Machine-learning estimates for real and hypothetical materials (not calculations)

| Formula | Functional | Remark | Conduction band discontinuity ΔEc (positive if higher in the second layer) [eV] |
|---|---|---|---|
| La0.5Y0.5Al0.75Sc0.25O3/Sr0.5Pb0.5TiO3, (001) orientation, at the in-plane lattice constant of SrSn0.5Ti0.5O3 | an ML model of a dielectric-dependent hybrid + spin-orbit coupling | this method failed a lab check | -3.0 |
| β-Al1.25Ga0.75O3/β-Ga2O3, (001) orientation, at the in-plane lattice constant of β-Ga2O3 | an ML model of a dielectric-dependent hybrid + spin-orbit coupling | this method failed a lab check | -1.1 |
| β-Al0.75In0.5Ga0.75O3/β-Ga2O3, (010) orientation, at the in-plane lattice constant of β-In0.25Ga1.75O3 | an ML model of a dielectric-dependent hybrid + spin-orbit coupling | this method failed a lab check | -0.1 |
| K0.5Na0.5NbO3/LaLuO3, (001) orientation, at the in-plane lattice constant of GdScO3 | an ML model of a dielectric-dependent hybrid + spin-orbit coupling | this method failed a lab check | 3.9 |
| β-Ga2O3/β-AlIn0.25Ga0.75O3, (−201) orientation, at the in-plane lattice constant of β-In0.5Ga1.5O3 | an ML model of a dielectric-dependent hybrid + spin-orbit coupling | this method failed a lab check | 0.7 |
| KNbO3/AgNbO3 on KTaO3(001) | an ML model of a dielectric-dependent hybrid + spin-orbit coupling | this method failed a lab check | 0.0 |
| β-Al0.5In0.25Ga1.25O3/β-AlGaO3 on β-AlIn0.5Ga0.5O3(010) | an ML model of a dielectric-dependent hybrid + spin-orbit coupling | this method failed a lab check | 0.8 |
| BiAl0.25Sc0.75O3/LaAl0.75Lu0.25O3, (001) orientation, at the in-plane lattice constant of NdGaO3 | an ML model of a dielectric-dependent hybrid + spin-orbit coupling | this method failed a lab check | 1.9 |
| CaSnO3/YAl0.25In0.75O3 on Na0.5Ag0.5NbO3(001) | an ML model of a dielectric-dependent hybrid + spin-orbit coupling | this method failed a lab check | 1.2 |
| SrHf0.25Ti0.75O3/SrSnO3, (001) orientation, at the in-plane lattice constant of KNbO3 | an ML model of a dielectric-dependent hybrid + spin-orbit coupling | this method failed a lab check | 0.1 |
| KNbO3/SrZrO3, (001) orientation, at the in-plane lattice constant of Ba0.5Pb0.5SnO3 | an ML model of a dielectric-dependent hybrid + spin-orbit coupling | this method failed a lab check | 2.5 |
| β-Al0.5In0.5GaO3/β-Al0.25In0.5Ga1.25O3, (001) orientation, at the in-plane lattice constant of β-Al0.75Ga1.25O3 | an ML model of a dielectric-dependent hybrid + spin-orbit coupling | this method failed a lab check | -0.2 |